Estimates for ideal, clean interfaces

Task: estimate the ML-estimated r2SCAN+rVV10 result for GeS(100) with a MoB2(10-11) overlayer (remark: this method failed a lab check: work of separation).
Answer: work of separation 2.1 J/m2

Q: What does ML-estimated r2SCAN+rVV10 give for Hf(0001)/TiSi-terminated Ti5Si3(10−11) (Mn5Si3 type) (remark: this method has passed no lab check, and failed one on pairs that react)?
A: The work of separation is 3.6 J/m2.